Surrogate-model predictions

[ML-r2SCAN+rVV10] NaF (100) (Fm-3m) covered by MgSiN2 (100) (Pna21): work of separation = 0.91 J/m²
[ML-r2SCAN+rVV10] P21/m Ir4Si5(001) on Fm-3m Yb(110): work of separation = 2.64 J/m²
[ML-r2SCAN+rVV10] ZnO (0001)B (P63mc) covered by HfO2 (101) (P42/nmc): work of separation = 2.42 J/m²
[ML-r2SCAN+rVV10] ScB12 (110) (Fm-3m) covered by NdHg (110) (Pm-3m): work of separation = 3.19 J/m²
[ML-r2SCAN+rVV10] LaRh (010) (Cmcm) covered by Ta (100) (Im-3m): work of separation = 2.5 J/m²
[ML-r2SCAN+rVV10] Si3N4 (0001) (P63/m) covered by NdGa2 (0001) (P6/mmm) (remark: this method failed a lab check: work of separation): work of separation = 3.19 J/m²
[ML-r2SCAN+rVV10] YTaO4 (001) (P2/c) covered by SrAg5 (11-21) (P6/mmm) (remark: this method failed a lab check: work of separation): work of separation = 0.94 J/m²
[ML-r2SCAN+rVV10] CuPN2 (100) (I-42d) covered by TaS2 (0001) (P63/mmc) (remark: this method failed a lab check: work of separation): work of separation = 0.74 J/m²
[ML-r2SCAN+rVV10] P4/mmm CuAu(110) on Fm-3m Ni(110): work of separation = 3.29 J/m²
[ML-r2SCAN+rVV10] ScAl3 (100) (Pm-3m) covered by Pd (111) (Fm-3m): work of separation = 4.73 J/m²
[ML-r2SCAN+rVV10] NbRu (101) (P4/mmm) covered by Pd2Ge (10-10) (P-62m): work of separation = 3.84 J/m²
[ML-r2SCAN+rVV10] BaAgP (10-10) (P63/mmc) covered by Ni3S2 (10-11) (R32) (remark: this method failed a lab check: work of separation): work of separation = 0.68 J/m²
[ML-r2SCAN+rVV10] Immm RbO(001) on P4/mmm K2PtCl4(201): work of separation = 0.3 J/m²
[ML-r2SCAN+rVV10] AlInN2 (010) (Pmc21) [wurtzite (10-10)] covered by VB (111) (Cmcm) (remark: this method failed a lab check: work of separation): work of separation = 2.61 J/m²
[ML-r2SCAN+rVV10] Co (0001) deposited on MoB (110) (remark: this method has passed no lab check, and failed one on pairs that react): work of separation = 4.13 J/m²
[ML-r2SCAN+rVV10] R3m NiS(02-21) on Pm-3m BaMoO3(100): work of separation = 1.51 J/m²
[ML-r2SCAN+rVV10] Al2O3 (0001) (R-3c) covered by Ta2C (0001) (P-3m1) (remark: this method failed a lab check: work of separation): work of separation = 1.55 J/m²
[ML-r2SCAN+rVV10] Ce(001) on PdSi(111) (MnP structure) (remark: this method has passed no lab check, and failed one on pairs that react): work of separation = 3.02 J/m²
[ML-r2SCAN+rVV10] Ni3B (010) (Pnma) covered by Cu (111) (Fm-3m): work of separation = 4.21 J/m²
[ML-r2SCAN+rVV10] AgInSe2 (110) (I-42d) covered by HfS3 (001) (P21/m): work of separation = 0.18 J/m²
[ML-r2SCAN+rVV10] La (100) (Fm-3m) covered by NdTe (100) (Fm-3m): work of separation = 1.32 J/m²
[ML-r2SCAN+rVV10] ScPtSb (110) (F-43m) covered by NdGaO3 (001) (Pnma): work of separation = 1.76 J/m²
[ML-r2SCAN+rVV10] Sc (0001) deposited on RuB2 (210) (remark: this method has passed no lab check, and failed one on pairs that react): work of separation = 4.38 J/m²
[ML-r2SCAN+rVV10] Li2O (111) (Fm-3m) covered by GaS (0001) (P63/mmc): work of separation = 0.25 J/m²
[ML-r2SCAN+rVV10] Immm Ti3B4(001) on Cmcm NiB(111): work of separation = 4.69 J/m²
[ML-r2SCAN+rVV10] Sc2Se3 (001) (Fddd) covered by Au (111) (Fm-3m) (remark: this method failed a lab check: work of separation): work of separation = 0.95 J/m²
[ML-r2SCAN+rVV10] Fd-3m LiZn(100) on P41212 Ti5Si4(001): work of separation = 2.39 J/m²
[ML-r2SCAN+rVV10] Ba3SiO5 (112) (I4/mcm) covered by ZrS3 (001) (P21/m): work of separation = 0.39 J/m²
[ML-r2SCAN+rVV10] Ni2B (101) (I4/mcm) covered by FeAl6 (001) (Cmcm): work of separation = 4.06 J/m²
[ML-r2SCAN+rVV10] NbAs (001) (I41md) covered by Ni (111) (Fm-3m): work of separation = 4.6 J/m²
[ML-r2SCAN+rVV10] P4/nmm CuMnAs(001) on Fm-3m HoS(100): work of separation = 1.85 J/m²
[ML-r2SCAN+rVV10] Bi2SiO5 (100) (Cmc21) covered by InF3 (01-12) (R-3c): work of separation = 1.58 J/m²